ML-r2SCAN meta-GGA predicts that the (101) surface of Pd2PtGe in Pnma has an E_surf of 1.42 J/m2. ML-r²SCAN+rVV10 predicts that a (1 0 0)-oriented SrGeN2 surface in #141 has an E_surf of 1.15 J/m2.